# Neural-network predictions for materials that may not exist (not first-principles results)

With ML-HSE06 hybrid DFT, we obtain for SmGa3Fe4O12 (space group Im-3) a reflectance in the transparent region below the gap of 0.147.